Estimated by a model fitted to DFT

RuAl (110) on an O-terminated PtCoO₂ (0001) substrate
functional: surrogate r2SCAN+rVV10
remark: this method has passed no lab check, and failed one on pairs that react
work of separation: 3.62 J/m²

Pm-3m SrTl (111) on an I4₁/amd LuPO₄ (100) substrate
functional: surrogate r2SCAN+rVV10
remark: this method failed a lab check: work of separation
work of separation: 0.85 J/m²

Pm-3m LaZn(100) on I-4 Cu2ZnSnS4(100)
functional: surrogate r2SCAN+rVV10
remark: this method failed a lab check: work of separation
work of separation: 2.95 J/m²

C2/m CoGe (110) on a Fddd TiSi₂ (001) substrate
functional: surrogate r2SCAN+rVV10
work of separation: 3.95 J/m²

Y (0001) on a HfN (110) substrate
functional: surrogate r2SCAN+rVV10
remark: this method has passed no lab check, and failed one on pairs that react
work of separation: 3.56 J/m²

I-42d ZnGeAs₂ (110) on a Fm-3m Na₂O (110) substrate
functional: surrogate r2SCAN+rVV10
work of separation: 1.35 J/m²

Pm-3m MgAg (110) on a F-43m BeS (100) substrate
functional: surrogate r2SCAN+rVV10
remark: this method failed a lab check: work of separation
work of separation: 1.09 J/m²

Im-3m Mo (110) on a Pnnm RuP₂ (001) substrate
functional: surrogate r2SCAN+rVV10
remark: this method failed a lab check: work of separation
work of separation: 3.99 J/m²

Pm-3m SrTiO3(100) on I-42m Cu2CdSnS4(001)
functional: surrogate r2SCAN+rVV10
work of separation: 0.84 J/m²

Pbam Ru₅Si₃ (110) on a P6/mmm YGa₂ (10-11) substrate
functional: surrogate r2SCAN+rVV10
work of separation: 3.52 J/m²

P-3m1 Sc₂C (01-11) on a Fd-3m YPt₂ (111) substrate
functional: surrogate r2SCAN+rVV10
work of separation: 3.01 J/m²

Pbam Ti₉Se₂ (010) on a Pm-3m YAg (110) substrate
functional: surrogate r2SCAN+rVV10
work of separation: 1.98 J/m²

Fd-3m Bi2Ir2O7(100) on Pm-3m YbIn(100)
functional: surrogate r2SCAN+rVV10
work of separation: 3.14 J/m²

P6₃/mmc BN (0001) on a P-3m1 CaO₂H₂ (0001) substrate
functional: surrogate r2SCAN+rVV10
work of separation: 0.3 J/m²

P6₃/mmc Tl (0001) on an I4/mcm SrS₂ (001) substrate
functional: surrogate r2SCAN+rVV10
remark: this method failed a lab check: work of separation
work of separation: 0.41 J/m²

Fm-3m Pt(100) on F-43m ZnTe(110)
functional: surrogate r2SCAN+rVV10
remark: this method failed a lab check: work of separation
work of separation: 2.17 J/m²

Pm-3m ErMg (100) on a Fm-3m LiF (100) substrate
functional: surrogate r2SCAN+rVV10
remark: this method failed a lab check: work of separation
work of separation: 0.53 J/m²

F-43m InP (110) on a Pca2₁ ZrO₂ (110) substrate
functional: surrogate r2SCAN+rVV10
work of separation: 0.73 J/m²

Ga (010) on a WC-terminated W₂C (110) substrate
functional: surrogate r2SCAN+rVV10
remark: this method has passed no lab check, and failed one on pairs that react
work of separation: 2.96 J/m²

Im-3m Nb (110) on an I4/mcm Ni₂B (101) substrate
functional: surrogate r2SCAN+rVV10
work of separation: 4.6 J/m²

Pm-3m SrHg(100) on Fm-3m K2O(111)
functional: surrogate r2SCAN+rVV10
remark: this method failed a lab check: work of separation
work of separation: 0.51 J/m²

Cmcm YSi (010) on a P6/mmm Li₃N (10-10) substrate
functional: surrogate r2SCAN+rVV10
remark: this method failed a lab check: work of separation
work of separation: 1.2 J/m²

P4₂/mnm MoO₂ (100) on a R-3c Al₂O₃ (0001) substrate
functional: surrogate r2SCAN+rVV10
remark: this method failed a lab check: work of separation
work of separation: 0.95 J/m²

Pca2₁ HfO₂ (110) on a P2₁/c As₂Se₃ (010) substrate
functional: surrogate r2SCAN+rVV10
work of separation: 0.49 J/m²

Pnma TcP3(100) on P63mc GaN(10-10)
functional: surrogate r2SCAN+rVV10
work of separation: 2.44 J/m²

Im-3m Nb (111) on a F-43m ZnSe (110) substrate
functional: surrogate r2SCAN+rVV10
remark: this method failed a lab check: work of separation
work of separation: 2.3 J/m²

Pm-3n Cr3Si(100) on I41/amd Mo2N(101)
functional: surrogate r2SCAN+rVV10
work of separation: 5.46 J/m²

AgMg (110) on a rutile-type GeO₂ (101) substrate
functional: surrogate r2SCAN+rVV10
remark: this method failed a lab check: a work of adhesion's change between two substrates
work of separation: 2.67 J/m²

P6₃/mmc Ti₂AlC (0001) on a Pnma SrCaSn (100) substrate
functional: surrogate r2SCAN+rVV10
remark: this method failed a lab check: work of separation
work of separation: 1.4 J/m²

Ni(001) on Al-ended Ti2AlC(0001) (211 MAX structure)
functional: surrogate r2SCAN+rVV10
remark: this method has passed no lab check, and failed one on pairs that react
work of separation: 4.68 J/m²

I4/mcm Ba₃SiO₅ (001) on a Fm-3m K₂SnCl₆ (100) substrate
functional: surrogate r2SCAN+rVV10
work of separation: 0.57 J/m²

I-42d AgInSe₂ (101) on a R-3 ZnPtF₆ (01-12) substrate
functional: surrogate r2SCAN+rVV10
work of separation: 0.44 J/m²